{"formula": "Pt2Si(101) [I4/mmm]/BiVO4(110) [C2/c] interface", "xc": "ML-r2SCAN+rVV10", "remark": "this method failed a lab check", "interfacial work of separation [J/m2]": 0.7}
{"formula": "TiSe2(0001) [P-3m1]/LiAlSi(110) [F-43m] interface", "xc": "ML-r2SCAN+rVV10", "remark": "this method failed a lab check", "interfacial work of separation [J/m2]": 0.7}
{"formula": "Sr2PdO3(001) [Immm]/SnO2(100) [P4_2/mnm] interface", "xc": "ML-r2SCAN+rVV10", "remark": "this method failed a lab check", "interfacial work of separation [J/m2]": 0.7}
{"formula": "Bi(0001) [R-3m]/LaCu2(0001) [P6/mmm] interface", "xc": "ML-r2SCAN+rVV10", "remark": "this method failed a lab check", "interfacial work of separation [J/m2]": 1.5}
{"formula": "Ca3GeO(121) [Imma]/Ca2ZnN2(001) [I4/mmm] interface", "xc": "ML-r2SCAN+rVV10", "remark": "this method failed a lab check", "interfacial work of separation [J/m2]": 1.1}
{"formula": "HoS(100) [Fm-3m]/BaNiF6(10-10) [R-3m] interface", "xc": "ML-r2SCAN+rVV10", "remark": "this method failed a lab check", "interfacial work of separation [J/m2]": 4.6}
{"formula": "Li(110) [Im-3m]/Ti8Se3(001) [C2/m] interface, lattice match 3", "xc": "ML-r2SCAN+rVV10", "remark": "this method failed a lab check", "interfacial work of separation [J/m2]": 1.6}
{"formula": "R3m GeTe(11-20) on P63/mmc Ti(0001)", "xc": "ML-r2SCAN+rVV10", "remark": "this method failed a lab check", "interfacial work of separation [J/m2]": 2.9}
{"formula": "Re(10-10) [P6_3/mmc]/La2O3(110) [Ia-3] interface", "xc": "ML-r2SCAN+rVV10", "remark": "this method failed a lab check", "interfacial work of separation [J/m2]": 1.8}
{"formula": "KErTe2(10-11) [R-3m]/Ba2BiSbO6(01-12) [R-3] interface", "xc": "ML-r2SCAN+rVV10", "remark": "this method failed a lab check", "interfacial work of separation [J/m2]": 0.7}
{"formula": "R-3m Bi(0001) on Fm-3m MgO(100)", "xc": "ML-r2SCAN+rVV10", "remark": "this method failed a lab check", "interfacial work of separation [J/m2]": 0.3}
{"formula": "MgAl2Se4(0001) [R-3m]/ZrO2(11-1) [P2_1/c] interface", "xc": "ML-r2SCAN+rVV10", "remark": "this method failed a lab check", "interfacial work of separation [J/m2]": 0.3}
{"formula": "Pd2Si(11-21) [P-62m]/Zr5Te4(110) [I4/m] interface", "xc": "ML-r2SCAN+rVV10", "remark": "this method failed a lab check", "interfacial work of separation [J/m2]": 1.5}
{"formula": "P6/mmm TaB2(10-11) on Fd-3m La2Hf2O7(110)", "xc": "ML-r2SCAN+rVV10", "remark": "this method failed a lab check", "interfacial work of separation [J/m2]": 0.9}
{"formula": "P4/nmm BiOCl(001) on Fdd2 Sr3As4(110)", "xc": "ML-r2SCAN+rVV10", "remark": "this method failed a lab check", "interfacial work of separation [J/m2]": 0.4}
{"formula": "TiN(100) [Fm-3m]/LaTaO4(100) [P2_1/c] interface", "xc": "ML-r2SCAN+rVV10", "remark": "this method failed a lab check", "interfacial work of separation [J/m2]": 1.0}